Predictions of a model fitted to DFT for materials that may not exist.

We ran ML-DFT (r2SCAN) on an erbium/Ga$_2$AsSb (001) stack and found that its interface energy is -3.29 J/m^2.

When Fe$_3$Ga$_2$AlB$_3$ [R3m] is calculated with ML-DFT (r2SCAN), the estimated VBM–CBM gap is 0.00 eV.

We ran ML-r²SCAN+rVV10 with HSE06 band edges on silver (001)/niobium pentoxide (110) and found that its n-type barrier height is 1.12 eV.

We ran ML-r²SCAN+rVV10 with HSE06 band edges on P63/mmc BN(0001) on Fm-3m KI(100) and found that its valence band offset E$_v$(BN) − E$_v$(KI) is -0.82 eV.

When In$_2$TiSc$_9$ [P4/mmm] is calculated with ML-DFT (r2SCAN), the shear modulus of elasticity is 38.7 GPa.

We ran ML-DFT (r2SCAN) on ZnBe$_2$Rh$_2$(110) [I4/mmm] and found that its F adsorption energy (r2SCAN) is -1.18 eV.

When IrThSi$_3$ [I4mm] is calculated with ML-DFT (r2SCAN), the shear modulus of elasticity is 74 GPa.

We ran ML-DFT (r2SCAN) on the La–As antisite pair in Ni$_6$LaAs$_4$ [P$\bar{6}$m2] (charge: 0) and found that its formation energy of a close antisite pair is 3.86 eV.